Surrogate-model predictions for possibly hypothetical materials

Calculations on In₂GaBiSe₂ [I222] with ML-r2SCAN+rVV10 yield an enthalpy of formation of -0.4 eV/atom.